Machine-learning estimates, not calculations

Crystal & Space group & Case & Functional & Remark & Result \\
\hline
wurtzite ZnO & P63mc, #186 & N-S pair (N_O–S_O) & estimated HSE06 & shallow levels aren't counted & transition level ε(0/−) measured from the VBM 1.61 eV \\
wurtzite GaN & P63mc, #186 & Br-vacancy pair (Br_N–Vac_N) & ML-HSE06 & - & pairing energy (neutral pair from neutral constituents, positive means attraction) 1.29 eV \\